| Compound | Space group | Case | Functional | Remark | Result |
|---|---|---|---|---|---|
| Si₀.₀₉As₀.₂₃Sb₀.₂₁Te₀.₃₄Se₀.₁₃ glass | - | - | ML-r²SCAN+D3 | a learned potential made the glass | formation energy per atom (ΔEf) 0.00 eV atom⁻¹ |
| orthorhombic Ti₂Pd₅P₃ | Cmc2₁, no. 36 | V_Ti (q = 0), μ_Ti at the Ti-rich limit | ML-r2SCAN | - | formation energy 2.44 eV |
| amorphous Zr96Mg4 oxide | - | - | ML-r2SCAN | a learned potential made the glass | static relative permittivity 24.0 |
| orthorhombic S₂O₆Br₂F₂ | P2₁2₁2₁, no. 19 | - | ML-r²SCAN+rVV10 | - | effective mass of holes 6.7 m0 |
| monoclinic HgZnTl₄Se₄S₄ | Pm, no. 6 | (001) surface | ML-r²SCAN+rVV10 | - | surface formation energy 0.30 J m-2 |
| orthorhombic Cs₃VCdAu₂S₆ | Cmme, no. 67 | - | ML-r2SCAN | - | mean κ_lat at 300 K with no phonon–isotope scattering (r2SCAN phonon BTE) 0.43 W/mK |
| orthorhombic CsTa₂Se₄ | Pmm2, no. 25 | (001) surface | ML-r2SCAN | - | E_vac − EF 1.40 eV |
| hexagonal Be₄MgN₃ | P6₃/mmc, no. 194 | - | ML-r2SCAN | - | formation enthalpy -0.95 eV atom⁻¹ |
| HgZnSe (Hg fraction 0.5)–SiGe (Ge fraction 0.53125) heterointerface, (110) orientation, at the in-plane lattice constant of Ge | - | - | ML-HSE06 + spin-orbit coupling | this method failed a lab check | hole barrier from Hg₀.₅Zn₀.₅Se into Si₀.₄₆₈₇₅Ge₀.₅₃₁₂₅ -0.48 eV |
| tetragonal zinc tetracyanoplatinate (ZnPt(CN)₄) | P4₂/mcm, no. 132 | - | ML-r2SCAN | - | ε∞ 2.57 |
| In0.125Al0.1875Ga0.6875As0.5Sb0.5/In0.8125Ga0.1875As on InAs(110) | - | - | ML-HSE06 + spin-orbit coupling | this method failed a lab check | hole barrier from In₀.₁₂₅Al₀.₁₈₇₅Ga₀.₆₈₇₅As₀.₅Sb₀.₅ into In₀.₈₁₂₅Ga₀.₁₈₇₅As 0.31 eV |
| tetragonal magnesium silicon arsenide (MgSiAs₂) | I4̄2d, no. 122 | - | ML-r2SCAN | - | predicted E_gap 1.47 eV |
| orthorhombic Ba₆Ca₂Mn₄Te₉O₃ | Pnma, no. 62 | - | ML-r²SCAN+rVV10 and HSE06 | - | ε∞ 5.81 |
| hexagonal SrCuAs(0001)/trigonal SiO₂(101̄0) junction | - | - | ML-r²SCAN+rVV10 | this method failed a lab check | work of separation 2.09 J m-2 |
| cubic CaO(100)/rhombohedral RbPrSe₂(0001) junction | - | - | ML-r²SCAN+rVV10 | this method failed a lab check | work of separation 0.19 J m-2 |
| triclinic Ag₂ScInSe₄ | P1, no. 1 | - | ML-r2SCAN | - | formation enthalpy -0.81 eV atom⁻¹ |
| orthorhombic Sr₂Li₅Sn₃ | Cmmm, no. 65 | (100) surface | an ML model of the study of adsorption in HSE06+D4 (starting from r²SCAN's structures) | - | H₂O adsorption energy (HSE06+D4) -1.02 eV |
| Sb₃Ta in contact with amorphous Al₂O₃ | - | - | ML-r2SCAN | a learned potential made the glass | unrelaxed Wad 0.23 J m-2 |
| cubic LiCl(100)/monoclinic HfO₂(111̄) junction | - | - | ML-r²SCAN+rVV10 | this method failed a lab check | work of separation 0.71 J m-2 |
| tetragonal Zr₂Si(211)/TiO₂(110) [P4₂/mnm] junction | - | - | ML-r²SCAN+rVV10 | this method failed a lab check | work of separation 2.27 J m-2 |
| cubic Mn₃Ga₁₅Ni₁₂W₂ | Im3̄m, no. 229 | - | ML-r²SCAN, quasi-harmonic to first order | - | mean linear thermal expansion coefficient at 300 K from r2SCAN 13.9 10⁻⁶/K |
| LaScO3/SrSn0.5Ti0.5O3 on BaSnO3(001) | - | - | an ML model of a dielectric-dependent hybrid + spin-orbit coupling | this method failed a lab check | hole barrier from LaScO₃ into SrSn₀.₅Ti₀.₅O₃ 0.15 eV |
| trigonal TaNb₂ | P3̄m1, no. 164 | (011̄2) surface | ML-r²SCAN+rVV10 | - | E_vac − EF 4.24 eV |
| monoclinic Bi₂(SO₃)₃ | P2₁/c, no. 14 | V_S (q = 0), μ_S at the S-rich limit | ML-r2SCAN | - | formation energy 3.20 eV |
| hexagonal SrMoN₂ | P6₃/mmc, no. 194 | (112̄0) surface | ML-r2SCAN | - | E_vac − EF 2.49 eV |
| SiSrOxNy glass (Si:Sr = 75:25, O:N = 86:14) | - | - | ML-r2SCAN | a learned potential made the glass | formation energy per atom (ΔEf) -2.73 eV atom⁻¹ |
| triclinic Cs₃Na₂Ga₃H₁₁ | P1̄, no. 2 | - | ML-DD-r²SCANH with spin-orbit coupling | - | predicted E_gap 5.39 eV |
| tetragonal TiVSe | P4/nmm, no. 129 | - | ML-r²SCAN+rVV10 | - | predicted E_gap 0.00 eV |
| C | P63/mmc | dilute Ge solute | ML-r²SCAN+rVV10 | - | heat of solution with respect to the pure elemental solute 6.00 eV |
| orthorhombic Zn(AsF₆)F | Imma, no. 74 | - | ML-r2SCAN | - | CBM effective mass 0.77 m0 |
| hexagonal LaZn₅(0001) on top of orthorhombic TiP₂S₆(100) | - | - | ML-r²SCAN+rVV10 with HSE06 band edges | this method failed a lab check | ΦBn 0.47 eV |
| orthorhombic RaPdO₃ | Cmcm, no. 63 | (130) surface | ML-r2SCAN | - | surface formation energy 0.70 J m-2 |